{"compound": "LaOHBr2", "space_group": "P1, no. 1", "method": "ML-r²SCAN+rVV10", "mh* [m_0]": 1.91}
{"compound": "Hg2RbBr5", "space_group": "P2_1/m, no. 11", "method": "ML-r²SCAN+rVV10", "mh* [m_0]": 2.50}
{"compound": "H17C11O2", "space_group": "P2_1, no. 4", "method": "ML-r²SCAN+rVV10", "mh* [m_0]": 11.6}
{"compound": "RbH2PbAuSO9", "space_group": "P2_1/m, no. 11", "method": "ML-r²SCAN+rVV10", "mh* [m_0]": 6.4}
{"compound": "NaLu2AgO4", "space_group": "P-3m1", "method": "ML-r²SCAN+rVV10, without spin-orbit coupling, averaged at 300 K, over all directions", "mean hole effective mass mh* [m_0]": 2.50}
{"compound": "ordered CdTe0.75Se0.25", "space_group": "P-43m, no. 215", "method": "ML-r²SCAN+rVV10", "mh* [m_0]": 0.61}
{"compound": "Sr3MgMn2Se4O4", "space_group": "P2", "method": "ML-r²SCAN", "mh* [m_0]": 1.27}
{"compound": "CuSr3AgO6", "space_group": "R-3c, no. 167", "method": "ML-r²SCAN+U", "mh* [m_0]": 3.5}
{"compound": "AlN2O6F", "space_group": "R-3, no. 148", "method": "ML-r²SCAN+rVV10", "mh* [m_0]": 6.4}
{"compound": "SnGaP2O8", "space_group": "P2_1/m, no. 11", "method": "ML-r²SCAN+U", "mh* [m_0]": 4.6}
{"compound": "NiBiCl5", "space_group": "Imm2, no. 44", "method": "ML-r²SCAN+U", "mh* [m_0]": 2.82}
{"compound": "Ga12CaO19", "space_group": "P-4m2, no. 115", "method": "ML-r²SCAN+U", "mh* [m_0]": 5.3}
{"compound": "Ba2GeO4", "space_group": "I4/mmm, no. 139", "method": "ML-r²SCAN, without spin-orbit coupling, averaged at 300 K, over all directions", "mean hole effective mass mh* [m_0]": 2.07}
{"compound": "V2FeMg2F9", "space_group": "P2_1/m, no. 11", "method": "ML-r²SCAN+U", "mh* [m_0]": 28.3}
{"compound": "Li4OF2", "space_group": "R-3m, no. 166", "method": "ML-r²SCAN", "mh* [m_0]": 2.76}
{"compound": "Ba6Te4SO", "space_group": "P21/c", "method": "ML-r²SCAN+rVV10", "mh* [m_0]": 1.09}
{"compound": "GaNa2K3P2F14", "space_group": "P2_1/m, no. 11", "method": "ML-r²SCAN+rVV10", "mh* [m_0]": 13.5}
{"compound": "GaNiHfLi", "space_group": "F-43m, no. 216", "method": "ML-r²SCAN", "mh* [m_0]": 0.69}
{"compound": "C16H26O2S2", "space_group": "P-1, no. 2", "method": "ML-r²SCAN", "mh* [m_0]": 7.5}
{"compound": "HfK2Br6", "space_group": "Fm-3m, no. 225", "method": "ML-r²SCAN", "mh* [m_0]": 1.36}
{"compound": "CuTlGd4Rb2Se8", "space_group": "P-1, no. 2", "method": "ML-r²SCAN+rVV10", "mh* [m_0]": 1.83}
{"compound": "WLaO4F", "space_group": "C2/m, no. 12", "method": "ML-r²SCAN", "mh* [m_0]": 6.2}
{"compound": "Ca6Mg3SiSb2N2", "space_group": "P-3m1", "method": "ML-r²SCAN+rVV10", "mh* [m_0]": 0.41}
{"compound": "Y2Mg3O6", "space_group": "I4/mmm, no. 139", "method": "ML-r²SCAN, averaged at 300 K, over all directions", "mean hole effective mass mh* [m_0]": 1.32}
{"compound": "C16H12O5", "space_group": "P-1, no. 2", "method": "ML-r²SCAN+rVV10", "mh* [m_0]": 7.6}
{"compound": "C12H13GdN8", "space_group": "P21", "method": "ML-r²SCAN+rVV10", "mh* [m_0]": 9.8}
{"compound": "SnAl2Se4", "space_group": "I4/m, no. 87", "method": "ML-r²SCAN+rVV10", "mh* [m_0]": 0.64}
{"compound": "CrInS3", "space_group": "Cmc2_1, no. 36", "method": "ML-r²SCAN+rVV10", "mh* [m_0]": 1.31}
{"compound": "PdCa6O8", "space_group": "Fm-3m, no. 225", "method": "ML-r²SCAN", "mh* [m_0]": 2.42}
{"compound": "C22H24N4O4Zn", "space_group": "P-1, no. 2", "method": "ML-r²SCAN+rVV10", "mh* [m_0]": 10.4}
{"compound": "CaGeP2", "space_group": "I-4", "method": "ML-r²SCAN+rVV10", "mh* [m_0]": 0.50}
{"compound": "Cs2CdAuBr6", "space_group": "I4/mmm", "method": "ML-r²SCAN+U+rVV10", "mh* [m_0]": 0.61}